triclinic Fe<sub>2</sub>GaCrO<sub>6</sub> in P1, triclinic | ML-r²SCAN+U and HSE06 | ε<sub>ionic</sub> 11.2
orthorhombic Ca<sub>2</sub>Sc<sub>5</sub>Al<sub>5</sub> in Amm2, orthorhombic | ML-r2SCAN | atomization energy per atom 3.87 eV per atom